| formula | symmetry | system | functional | remark | result |
|---|---|---|---|---|---|
| R-3 La4Ti3O12(0001)/I-42d copper gallium sulfide (103) | - | - | ML-r2SCAN+rVV10 with HSE06 band edges | - | VBO (La4Ti3O12 relative to CuGaS2) -1.97 eV |
| Pt2Mg3Si4 | No. 12 | - | ML-r2SCAN | - | Drude plasma frequency 4.56 eV |
| B2H18MgN2O12S2 | P-1 | - | ML-r2SCAN+rVV10 | - | predicted band-gap energy 6.23 eV |
| Rh5W | No. 63 | - | ML-r2SCAN | - | compression modulus 292 GPa |
| melt-quenched amorphous 52.4SiO2-42.9MgO-4.7Al2O3 (mol%) | - | - | ML-r2SCAN | a learned potential made the glass | energy of formation -2.94 eV atom⁻¹ |
| V2FeSi6 | Fddd | V migration by the vacancy mechanism, path: the easiest | ML-r2SCAN on a learned potential's paths | - | E_mig 2.91 eV |
| Ni3Sc2As4 | No. 115 | - | ML-r2SCAN | - | modulus of rigidity 47.4 GPa |
| GaMn4Y2SiGe2 | No. 149 | - | ML-r2SCAN+rVV10 | - | compression modulus 87 GPa |
| rhenium(0001) bonded to indium oxide (0001) (corundum type) | - | - | ML-r2SCAN+rVV10 | this method failed a lab check | ideal work of separation (W_sep) 1.54 J/m² |
| La4Al3Si6Pt5 | No. 123 | pair of Al_Pt and Pt_Al antisite defects, charge: 0 | ML-r2SCAN | - | E_f (close antisite pair) 1.00 eV |
| Na3Ga2P3O12 | No. 230 | - | ML-r2SCAN+rVV10 | - | predicted band-gap energy 5.27 eV |
| junction between SrTi0.25Ge0.75O3 and potassium tantalate on a (001) NaNbO3 substrate | - | - | an ML model of a dielectric-dependent hybrid+SOC | this method failed a lab check | CBO (KTaO3 relative to SrTi0.25Ge0.75O3) -0.75 eV |
| monolayer WSi2N4 contacted by platinum ditelluride | - | - | ML-r2SCAN+rVV10 | - | unrelaxed W_sep 0.28 J/m² |
| Ce4H25C11N9Cl2O9 | No. 11 | - | ML-HSE06 | - | predicted band-gap energy 3.68 eV |
| Zr2ZnGa | P21/m | (10-1) surface | ML-r2SCAN | - | E_vac − EF 3.64 eV |
| MoAsPO8 | No. 161 | - | ML-r2SCAN+rVV10 | without LO-TO splitting | highest phonon wavenumber at q = 0 (without LO–TO splitting) 1184 cm-1 |
| Ga3LaCaS7 | No. 4 | - | ML-r2SCAN and r2SCAN+rVV10 | - | ion-clamped dielectric constant 5.49 |
| CdRu2Lu3 | No. 123 | (1 0 2) slab | ML-r2SCAN | - | DFT-r2SCAN adsorption energy of atomic chlorine -2.87 eV |
| melt-quenched amorphous 65.9BaO-13.6P2O5-20.5HfO2 (mol%) | - | - | ML-r2SCAN with HSE06's shift | a learned potential made the glass; this method failed a lab check | predicted optical gap E_opt from Tauc extrapolation 5.40 eV |
| melt-quenched amorphous 94.2GeO2-5.8Al2O3 (mol%) | - | - | ML-r2SCAN | a learned potential made the glass | energy of formation -2.19 eV atom⁻¹ |
| Y3PdAs2 | Pnma | - | ML-r2SCAN+rVV10 | - | predicted band-gap energy 0.00 eV |
| TaYO4 | No. 15 | point defect F_O | ML-r2SCAN with HSE06 band edges | further charges may be stable | (0/+1) level relative to the valence band maximum 4.54 eV |
| Ca2PdTe | R3m | - | ML-r2SCAN+rVV10 | - | modulus of rigidity 16.7 GPa |
| a-Ni67B23Mg10 | - | - | ML-r2SCAN | a learned potential made the glass; the modulus is about 15% above a fully relaxed glass's | modulus of elasticity 128 GPa |